Machine-learning estimates (not simulated directly).

* 4H-SiC (000-1) with a Zr$_{6}$FeAl$_{2}$ overlayer: ML-r2SCAN with HSE06 band edges (remark: this method failed a lab check) n-SBH 1.31 eV
* In$_{2}$AsP (001) with a WNi$_{4}$ overlayer: ML-r2SCAN with HSE06 band edges (remark: this method failed a lab check) n-SBH 0.04 eV